# Estimates from a network trained on simulations for known or invented materials

With ML-DFT-r2SCAN, we obtain for AlBa2Ga2Ge3MnSm (space group P4/mmm, tetragonal) a Pugh's ductility index (B/G) of 1.5. Calculations on CuF6Pt (space group R-3, rhombohedral) with ML-DFT-r2SCAN yield a Pugh's ductility index (B/G) of 1.9.